Machine-learning estimates for possibly hypothetical materials:

We ran ML-r2SCAN on tetragonal K4TeAt2 (I4/mmm) and found that its hole density of states mass is 6.0 m_e.